Values estimated by a neural network for real and hypothetical materials (not calculations)

Na4TiO4 [P-1] by ML-r²SCAN shifted to the HSE06 gap → ideal solar cell efficiency η (thickness L = 0.5 μm, direct absorption) 0 %
tetragonal Mg8 Nb2 Rh1 [I422] by ML-r²SCAN → N(E<sub>F</sub>) 0.50 per eV per atom
Hf2RhCaAl2 [P21/m] by ML-r²SCAN → longitudinal wave speed c<sub>L</sub> 4.4 km s⁻¹
Zr2Pd2GaBi [I-42d], at 300 K by ML-r²SCAN → frequency at 50% cumulative lattice thermal conductivity 45 cm⁻¹